crystal; space group; case; functional; remark; result
GaAs0.75Sb0.25/In0.9375Ga0.0625As0.1875P0.8125 heterojunction, (001) orientation, at the in-plane lattice constant of GaSb; -; -; ML-HSE06+SOC; this method failed a lab check; Ec(In0.9375Ga0.0625As0.1875P0.8125) - Ec(GaAs0.75Sb0.25) 0.1 eV
InAs/In0.75Al0.0625Ga0.1875P heterojunction, (001) orientation, at the in-plane lattice constant of InP; -; -; ML-HSE06+SOC; this method failed a lab check; Ec(In0.75Al0.0625Ga0.1875P) - Ec(InAs) 0.6 eV
BeSeO3; #160; -; ML-DFT-r2SCAN; -; E_f -1.6 eV per atom
La3Ge5; #187; -; ML-DFT-r2SCAN; -; bulk resistivity at room temperature 112 uOhm cm
SbO(TaO4); #15; (110) surface plane, from the bulk band edges; ML-DFT-HSE06; -; E_vac − E_VBM 9.8 eV
CaPtF6(10-11) [R-3] on Ag2ZnSnS4(103) [I-42m]; -; -; ML-r2SCAN+rVV10 with HSE06 band edges; -; Ev(CaPtF6) - Ev(Ag2ZnSnS4) -2.8 eV
EuTiO2(SeO3)F; #61; Li dopant on a Eu site (LiEu), in the growth that favours it most; ML-r2SCAN with HSE06 band edges; further charges may be stable; defect formation energy E^f for a mid-gap Fermi level 1.9 eV
amorphous Al-Si-O-N (cation ratio Al:Si = 56:44, N/(N+O) = 0.28); -; -; ML-DFT-HSE06; a learned potential made the glass; estimated band gap including tail states 4.4 eV
amorphous Zr–Ir–K (37 at.% Zr, 35 at.% Ir and 28 at.% K); -; -; ML-DFT-r2SCAN; a learned potential made the glass; energy of formation -0.3 eV per atom
La2Mg2Zn15; #166; -; ML-DFT-r2SCAN; -; bulk modulus B 80 GPa
Rb2(H6TeO6)(SO4); #14; -; ML-DFT-HSE06; -; estimated band-gap energy 5.5 eV
MgO(110)/NiAl(110) interface; -; -; ML-r2SCAN+rVV10 with HSE06 band edges; -; Ec − EF at the interface 2.8 eV